Within ML-DD-r²SCANH with spin-orbit coupling, Cs₃Rb₃Sn₁₄Pb₅O₄₁ (Pccn) is found to have an estimated band gap of 3.86 eV.

Within ML-HSE06, Si9Ag10TeAs18Se6S3 (C2/m) is found to have an estimated band gap of 0.92 eV.

Al2SiO5 (Cc) was studied in ML-HSE06, where its estimated band gap equals 7.49 eV.

Fr2LiThScTl2F12 (P-1) was studied in ML-HSE06, where its estimated band gap equals 5.97 eV.

Within ML-HSE06, BaCaV₂Bi₂O₁₀ (Imm2) is found to have an estimated band gap of 4.19 eV.

AgCdCl₃ (P2₁/c) was studied in ML-HSE06, where its estimated band gap equals 3.48 eV.

CdGaSn (F4̄3m) was studied in ML-HSE06, where its estimated band gap equals 0.00 eV.

Ba₂Ga₄GeSi (P3̄m1) was studied in ML-HSE06, where its estimated band gap equals 0.00 eV.

Within ML-HSE06, KRhP₄O₁₂ (P2₁/c) is found to have an estimated band gap of 4.39 eV.

Within ML-HSE06, AuGaBa₂ (I4̄2m) is found to have an estimated band gap of 0.00 eV.

CsZnP (P63/mmc) was studied in ML-HSE06, where its estimated band gap equals 1.28 eV.

Within ML-HSE06+D3, MnCoS6 (Pm) is found to have an estimated band gap of 0.08 eV.

Within ML-HSE06, SrNbF₇ (P2₁/m) is found to have an estimated band gap of 6.76 eV.

CuTiTaO₅ (C2/m) was studied in ML-HSE06, where its estimated band gap equals 2.48 eV.

La₂NHTe (Cc) was studied in ML-HSE06, where its estimated band gap equals 2.35 eV.

Within ML-HSE06, Y₄FeOSe₆ (C222₁) is found to have an estimated band gap of 2.28 eV.

CsK₃MgSiS₅ (I4̄2m) was studied in ML-HSE06, where its estimated band gap equals 4.09 eV.

Within ML-HSE06, Sr₂CrN₃ (Pmma) is found to have an estimated band gap of 1.31 eV.

Within ML-HSE06, Rb₉Li₂TaTi₉O₂₇ (Pbcn) is found to have an estimated band gap of 4.61 eV.

Sc₄HfN₅ (C2/m) was studied in ML-HSE06, where its estimated band gap equals 0.00 eV.

Within ML-G0W0 with spin-orbit coupling, Zn₅TeS₄ (I4̄) is found to have an estimated band gap of 3.10 eV.

Within ML-HSE06, NbNi2Se2S (P21/m) is found to have an estimated band gap of 0.00 eV.

SbB₄Br₄ (P4/nnc) was studied in ML-HSE06, where its estimated band gap equals 2.49 eV.

Nb₆CrB₄Au₃ (Pmmn) was studied in ML-HSE06, where its estimated band gap equals 0.00 eV.

Within ML-HSE06, Ag₂BiMnC₄ (C2) is found to have an estimated band gap of 0.00 eV.

Ta₂N₃Cl (C2/m) was studied in ML-HSE06+D3, where its estimated band gap equals 2.48 eV.

Ba₂Li₃Te₄ (P2/m) was studied in ML-HSE06, where its estimated band gap equals 0.18 eV.

Eu₃Ta₄O₁₂ (Im3̄m) was studied in ML-HSE06, where its estimated band gap equals 0.00 eV.

C14H12ZnN4 (C2/c) was studied in ML-HSE06, where its estimated band gap equals 4.16 eV.

Within ML-HSE06, Ca36Hg3S26O13 (P-1) is found to have an estimated band gap of 2.86 eV.

Sr₂YF₇ (P2₁/c) was studied in ML-HSE06, where its estimated band gap equals 9.46 eV.

Within ML-HSE06, Sr₃CaH₄Br₄ (P4mm) is found to have an estimated band gap of 4.74 eV.